Learned estimates of DFT results (not first-principles results).

Crystal; Symmetry; Functional; Result
tetragonal SiTe4Y4; I4/m, tetragonal; ML-r2SCAN meta-GGA; plasma frequency 1.30 eV
BaWSb2Ge; P4/mmm; ML-r2SCAN meta-GGA; plasma frequency 3.90 eV
Hf3Fe2Rh; P4/mmm; ML-r2SCAN meta-GGA; plasma frequency 4.06 eV
tetragonal Cr14RuTa; I4/mmm, tetragonal; ML-r2SCAN meta-GGA; plasma frequency 2.23 eV
tetragonal AuBa2Rh5; I-4m2, tetragonal; ML-r2SCAN meta-GGA; plasma frequency 2.91 eV
Sc3Cu8Ag; P3m1; ML-r2SCAN meta-GGA; plasma frequency 3.16 eV
orthorhombic Ba2Bi4SbZn11; Fmmm, orthorhombic; ML-r2SCAN+rVV10; plasma frequency 3.45 eV
hexagonal Co3Fe2Ho10Te12Tl2; P-6m2, hexagonal; ML-r2SCAN+rVV10; plasma frequency 1.14 eV
hexagonal Al5Sc; P6322, hexagonal; ML-r2SCAN meta-GGA; plasma frequency 5.24 eV
hexagonal AlB8Ti3; P6/mmm, hexagonal; ML-r2SCAN meta-GGA; plasma frequency 4.04 eV
tetragonal PdPt3Sb4Sr2; P-4m2, tetragonal; ML-r2SCAN meta-GGA; plasma frequency 4.17 eV
Sr2In7Ag10Sn7; Imm2; ML-r2SCAN meta-GGA; plasma frequency 3.76 eV
hexagonal C2SSnZr4; P-6m2, hexagonal; ML-r2SCAN+rVV10; plasma frequency 3.87 eV
cubic AlCuPtRh; F-43m, cubic; ML-r2SCAN meta-GGA; plasma frequency 5.37 eV
tetragonal Ba2InNi3Pd4; P-4m2, tetragonal; ML-r2SCAN meta-GGA; plasma frequency 2.72 eV
tetragonal CLa2SnTi; P4/mmm, tetragonal; ML-r2SCAN+rVV10; plasma frequency 2.54 eV
orthorhombic Au5Ba2Bi3; Ibam, orthorhombic; ML-r2SCAN+rVV10; plasma frequency 2.89 eV
Ca7DyCu2RuO14; P-3m1; ML-r2SCAN+U; plasma frequency 0.55 eV
orthorhombic Ge2IrPdSc2; Pmc21, orthorhombic; ML-r2SCAN meta-GGA; plasma frequency 2.73 eV
trigonal C2La3Sn2Ti; P3m1, trigonal; ML-r2SCAN meta-GGA; plasma frequency 3.34 eV
Y3HfRh4; P4/mmm; ML-r2SCAN meta-GGA; plasma frequency 4.46 eV
Ti4Si6SeS; Amm2; ML-r2SCAN meta-GGA; plasma frequency 2.47 eV
Y9Er3Sc4Ga3Mo; R3m; ML-r2SCAN meta-GGA; plasma frequency 1.40 eV
Zn3Cu2In4; C2/m; ML-r2SCAN meta-GGA; plasma frequency 7.32 eV
orthorhombic Ca2La9Pd2Ru4Zn; Pmm2, orthorhombic; ML-r2SCAN meta-GGA; plasma frequency 2.17 eV
orthorhombic As3La2Pt2; Cmcm, orthorhombic; ML-r2SCAN+rVV10; plasma frequency 2.51 eV
monoclinic In7N21Nb2Ti11; C2/m, monoclinic; ML-r2SCAN meta-GGA; plasma energy in r2SCAN 2.86 eV
hexagonal HfPdPtSc; P63/mmc, hexagonal; ML-r2SCAN meta-GGA; plasma frequency 4.04 eV
rhombohedral Pd4Zn3; R-3, rhombohedral; ML-r2SCAN meta-GGA; plasma frequency 5.22 eV
tetragonal Hf6Ir2Ni2PdV; I-4m2, tetragonal; ML-r2SCAN meta-GGA; plasma frequency 2.94 eV
trigonal Pd2Pt; P-3m1, trigonal; ML-r2SCAN+rVV10, from the Fermi surface; mean plasma frequency 7.20 eV
BaCaY2Co; P4/mmm; ML-r2SCAN meta-GGA; plasma frequency 2.30 eV